Surrogate-model predictions for known or invented materials.

ML-DFT (r2SCAN) run on Zr2TlC in P63/mmc finished: ⟨ωph⟩ = 247 cm-1
ML-r2SCAN+rVV10 run on tetragonal RaCaSbSe2F3 in No. 99 finished: ⟨ωph⟩ = 168 cm-1
ML-DFT (r2SCAN) run on tetragonal Zr4O5N2 in No. 108 finished: ⟨ωph⟩ = 378 cm-1
ML-DFT (r2SCAN) run on orthorhombic SrPdIn4 in No. 63 finished: ⟨ωph⟩ = 98 cm-1
ML-DFT (r2SCAN) run on cubic MgPd in No. 229 finished: ⟨ωph⟩ = 176 cm-1
ML-DFT (r2SCAN) run on Ag2CdGeSeS3 in Cm finished: ⟨ωph⟩ = 166 cm-1
ML-r2SCAN+U run on monoclinic ScBiS2O7 in No. 14 finished: ⟨ωph⟩ = 415 cm-1
ML-r2SCAN+rVV10 run on monoclinic nickel tellurite (NiTeO3) in No. 12 finished: ⟨ωph⟩ = 338 cm-1
ML-DFT (r2SCAN) run on tetragonal potassium tetrafluoroaurate (KAuF4) in No. 140 finished: ⟨ωph⟩ = 244 cm-1
ML-DFT (r2SCAN) run on orthorhombic Ba6Ra7F26 in No. 71 finished: ⟨ωph⟩ = 172 cm-1
ML-DFT (r2SCAN) run on monoclinic Cs6Li4Hg5Ge5 in No. 11 finished: ⟨ωph⟩ = 112 cm-1
ML-r2SCAN+U run on tetragonal MnZrSnO6 in No. 102 finished: ⟨ωph⟩ = 387 cm-1